Estimates, from a fitted model

One useful number: BaIr₆ has an ML-estimated coefficient of linear thermal expansion of 10.6 10⁻⁶ K⁻¹.

One useful number: Mg₄LuB₃O₁₀ has an ML-estimated coefficient of linear thermal expansion of 7.4 10⁻⁶ K⁻¹.